{"formula": "trigonal Ca₂Mg₃Rh₁₀", "sg": "P3m1", "case": "(112̄0) slab", "xc": "ML-DFT-r2SCAN", "work function φ [eV]": 4.0}
{"formula": "CaMg2Sc2N4", "sg": "Cm", "xc": "ML-DFT-r2SCAN", "static dielectric constant": 20}
{"formula": "a-Sc₀.₆Si₀.₄S₁.₇ in contact with GaAs", "xc": "ML-r²SCAN with hybrid band edges", "remark": "a learned potential made the glass; this method failed a lab check", "electron barrier from GaAs into Sc₀.₆Si₀.₄S₁.₇ [eV]": 1.4}
{"formula": "tetragonal Ag₂GaBSe₄", "sg": "I4̄", "xc": "ML-DFT-HSE06", "estimated E_g [eV]": 1.9}
{"formula": "orthorhombic LaYTeO₆", "sg": "P2₁2₁2₁", "xc": "ML-DFT-r2SCAN", "E_form [eV atom⁻¹]": -2.8}
{"formula": "trigonal LaYMgO₄", "sg": "P3̄m1", "xc": "ML-r²SCANh", "remark": "without LO-TO splitting", "ω_max(Γ) [1/cm]": 661}
{"formula": "orthorhombic ScHfAu₆", "sg": "Amm2", "xc": "ML-DFT-r2SCAN", "shear modulus [GPa]": 45}
{"formula": "MgAl2Ta2O9", "sg": "Cc", "xc": "ML-DFT-r2SCAN", "static dielectric constant": 22}